NiMo on an Al2O3 substrate by ML-r²SCAN (remark: a learned potential made the glass) → work per unit area to separate the interface without relaxation 1.81 J/m²
amorphous GeTeS (atomic ratio Ge:Te:S = 18:72:10) by ML-r2SCAN with HSE06's shift (remark: a learned potential made the glass; this method failed a lab check) → estimated optical band gap (Tauc) 0.67 eV
amorphous Ge25.5Y9.4O65.1 by ML-r2SCAN+rVV10 (remark: a learned potential made the glass) → E 77 GPa
GaSb/In0.5625Al0.4375As on In0.8125Al0.1875P(001) by ML-HSE06+SOC (remark: this method failed a lab check) → valence band offset E_v(GaSb) − E_v(In0.5625Al0.4375As) 1.15 eV
GaAlS3 (Ama2), neutral S vacancy, S-rich by ML-HSE06+D3 → E_f 2.38 eV
rhombohedral RbErS2 (10-14)/trigonal GaAsO4 (0001) interface by ML-r2SCAN+rVV10 with HSE06 band edges (remark: 4f levels left out) → valence band offset E_v(RbErS2) − E_v(GaAsO4) 2.95 eV
Nb(110) on Bi2O3(−101) (bismite structure) by ML-r2SCAN+rVV10 with HSE06 band edges → Schottky barrier Φ_n 1.16 eV
CoBAsO4(OH)2 (P3121, #152) by ML-r2SCAN+U → bulk modulus B 86 GPa
amorphous S51Ti49 oxide by ML-HSE06 (remark: a learned potential made the glass) → estimated electronic band gap taking tail states into account 3.98 eV
lithium zinc tin sulfide (Li2ZnSnS4) (Pmn21, #31), temperature: 300 by ML-r²SCAN → isotope-pure κ_ph at T = 300 K, averaged over directions (BTE, r2SCAN) 9.3 W/mK
film of TiTe on ZnO (0001) by ML-r2SCAN with HSE06 band edges (remark: this method failed a lab check) → Schottky barrier Φ_n -0.75 eV
cesium strontium hydride (Cs2SrH4) (Cmce, #64), (111) surface by ML-r2SCAN+rVV10 → specific surface energy 0.30 J/m²